Rough figures, taken from calculations and perturbed at random.

The value we adopt for the approximate r²SCAN association energy for (Si_{Y}-Zr_{Y})^2+ formed from Si_{Y}^+ + Zr_{Y}^+ (isolated defects minus complex) of Si on Y's site next to Zr on Y's site in cubic Y2O3 (Ia-3) is about 0.05 eV.
Here the work of separation for Ta3B2 (110) grown on NbIr3 (110) is given by approximate r2SCAN+rVV10 as 6.0 J m-2.
With the approximate HSE06 functional, the solute energy within AlN referenced to that within GaN for P in place of N at the interface of AlN on GaN(0001) (2.85×10¹⁴ per cm²) works out to about 1.4 eV.
We report the approximate r2SCAN with HSE06 band edges ΦBp for Y3Si5 on 4H-SiC(000-1) (remark: this method failed its lab check) as 0.98 eV.
We consider a SnS/GeS van der Waals heterostructure, for which the approximate r2SCAN+rVV10 with HSE06 band edges band offset CBM(SnS) − CBM(GeS) is -0.04 eV.
Entry for substitutional Al on Ge site 3 of plane 5, with 1 Ge and 3 Si nearest neighbors, in sample 4 of an amorphous Ti0.50(Si,Ge)0.50 contact to Si0.5Ge0.5: approximate HSE06 with spin–orbit coupling segregation energy E_seg from the bulk = -0.2 eV.
Approximate r2SCAN+rVV10 with HSE06 band edges predicts the ΦBn for monolayer SnO on Ca2N (remark: the sheet didn't stay whole; this method failed a lab check: a barrier's change between two contacts, against spectra) to be about 1.0 eV.
For an interstitial lithium impurity at the film-substrate interface of GaAs on Ge(110) (sheet concentration of 1.46×10¹⁴ atoms/cm²), the relative energy of an interstitial in the bulk of GaAs (main interface site as zero) at the approximate r²SCAN level of theory is about 0.1 eV.
With approximate r2SCAN with HSE06 band edges, the ΦBp for Ir3V in contact with amorphous HfO2 (remark: a learned potential made the glass; doubtful) is 3.4 eV.
For Ca interstitial migration in ordered crystalline ZnGaInO4 (charge state +2), approximate r²SCAN gives the 3D migration energy Em (upper bound) as about 2.13 eV.
Within approximate HSE06 with spin–orbit coupling, the band offset VBM(GaAs0.8125P0.1875) − VBM(GaAs0.9375P0.0625) for GaAs0.8125P0.1875/GaAs0.9375P0.0625 on In0.25Al0.75P(001) comes to about 0.1 eV.
Checked the approximate r2SCAN (VASP, relaxed, force limit: 0.01, spin orbit: False) n-SBH change for the antimony dopant replacing silicon at site 2 of atomic plane 2 (coordinated by 4 Si) at the interface between silicon and amorphous Ti0.50Si0.50, sample 10 and got about -0.20 eV.
The approximate r2SCAN+rVV10 with HSE06 band edges number for the band offset CBM(SiC) − CBM(CaSnO3) of the SiC (111)B [F-43m]/ilmenite-type CaSnO3 (01-12) interface is -0.7 eV.
